aluminum silver iridium selenide (Al₆AgIrSe₁₁) in P-1, (102) facet, from the bulk band edges; ML-HSE; ionization energy 5.82 eV
SrTi<sub>0.5</sub>Zr<sub>0.5</sub>O<sub>3</sub>/PbHfO<sub>3</sub> heterojunction, coherently strained to (001)-oriented LaScO<sub>3</sub>; an ML model of a dielectric-dependent hybrid + SOC (remark: this method failed a lab check); hole barrier from the first layer into the second -0.96 eV
B2In3 in P-3m1, In and B on each other's sites, charge: 0; ML-r²SCAN; energy to exchange two nearby atoms 3.01 eV
Tl<sub>2</sub>Mn<sub>2</sub>O<sub>7</sub> in Fd-3m; ML-HSEsol; estimated band gap 1.37 eV
P4/mmm BaNb4O6(001) on I4/mmm Ba2SnO4(001); ML-r²SCAN+rVV10 (remark: this method failed a lab check); work of separation 2.05 J/m²
Bi (elemental bismuth) in R-3m, isolated Zr impurity; ML-r²SCAN+rVV10; heat of solution from its element 0.82 eV
1L PtS<sub>2</sub>/HfTe<sub>2</sub> interface; ML-r²SCAN+rVV10; unrelaxed work of separation 0.24 J/m²
Fm-3m K<sub>2</sub>SiF<sub>6</sub>(111) on R-3 ZnSnF<sub>6</sub>(01-12), coincidence cell 2; ML-r²SCAN+rVV10 (remark: this method failed a lab check); work of separation 0.16 J/m²
RuAsSe in P-1; ML-r²SCAN+rVV10; hole mass 1.08 m_e
HfMgZn<sub>9</sub>In in R-3m; ML-r²SCAN; plasma frequency 4.72 eV
1L MoS<sub>2</sub>/In(001) interface; ML-r²SCAN+rVV10; unrelaxed work of separation 0.43 J/m²
NaLi3Ca2Si6 in P-3m1, Mg on Li's site; ML-HSE (remark: further charges may be stable); transition level above valence band (0/-1) 0.58 eV
MgZn3Te3Se in P21, Zn on Te's site; ML-HSE (remark: further charges may be stable); transition level above valence band (+1/0) 1.15 eV
AuIn2 on AlN(000-1); ML-r²SCAN with HSE06 band edges (remark: this method failed a lab check); electron barrier 3.39 eV
CaY<sub>2</sub>HfSe<sub>6</sub> in P-1; ML-r²SCAN; hole mass 0.65 m_e
1L MoSi<sub>2</sub>N<sub>4</sub>/Ir(110) interface; ML-r²SCAN+rVV10; unrelaxed work of separation 0.77 J/m²
Zr<sub>5</sub>Zn<sub>2</sub>B<sub>5</sub>Ru<sub>11</sub> in Pmma; ML-r²SCAN; plasma frequency 3.03 eV
SrBr<sub>2</sub>·6H<sub>2</sub>O in P321; ML-r²SCAN+rVV10; formation energy -1.28 eV per atom
Re in the Ni matrix (T = 550 K); ML-r²SCAN; free energy of segregation to grain boundaries -0.15 eV
amorphous W-Na (27 at.% Na, balance W); ML-r²SCAN (remark: a learned potential made the glass); density 11.86 g/cm³
Cu(001) bonded to BaF<sub>2</sub>(111); ML-r²SCAN+rVV10 with HSE06 band edges; electron barrier 3.29 eV
In (indium metal) in P6/mmm, isolated Ir impurity; ML-r²SCAN; heat of solution from its element 0.46 eV
Sn (elemental tin) in I4<sub>1</sub>/amd, isolated Al impurity; ML-r²SCAN; heat of solution from its element 0.38 eV
Sn<sub>6</sub>B<sub>7</sub>Sb<sub>7</sub>H<sub>36</sub> in R3; ML-r²SCAN; electronic permittivity by r2SCAN 3.89
LiSO<sub>3</sub>F (lithium fluorosulfate) in C2/m; ML-r²SCANh; static dielectric constant 3.86
PbAlCl7 in C2/m; ML-r²SCAN+rVV10; shear modulus 5.6 GPa
CsClH₂SO₃ in P2₁/c, #14; ML-r²SCAN; shear modulus 6.0 GPa
NaGaTeSe in Cc, Te vacancy, in the growth that favours it most; ML-r²SCAN+rVV10 with HSE06 band edges (remark: further charges may be stable); formation energy with Fermi level in mid gap 1.92 eV
AuBe<sub>2</sub> in P6<sub>3</sub>/m; ML-r²SCAN; plasma frequency 4.98 eV
LaZnPO in R-3m, Nb<sub>Zn</sub> defect; ML-r²SCAN with HSE06 band edges (remark: further charges may be stable); transition level above valence band (+1/0) 1.22 eV
SF<sub>6</sub> (sulfur(VI) fluoride) in Im-3m, (110) surface plane; ML-r²SCAN+rVV10; ionization energy 10.27 eV
TlGeS<sub>2</sub> in Pnma, N<sub>S</sub> defect, under the most favorable growth conditions for the defect; ML-r²SCAN+rVV10 with HSE06 band edges (remark: further charges may be stable); formation energy with Fermi level in mid gap 2.02 eV